amorphous Hf73Y22Si5 oxynitride with 15% N was studied in ML-r²SCAN+rVV10 (remark: a learned potential made the glass), where its Young's modulus equals 141 GPa. Within ML-r²SCAN+rVV10, Si79B15H6 glass (2.440 g/cm3) (remark: a learned potential made the glass) is found to have a Young's modulus of 126 GPa. Within ML-r²SCAN+rVV10, amorphous Hf55Zn35Zr10 oxide (remark: a learned potential made the glass) is found to have a Young's modulus of 129 GPa. Within ML-r²SCAN+rVV10, Cs5Sb49Te17Se29 glass (remark: a learned potential made the glass) is found to have a Young's modulus of 21.8 GPa.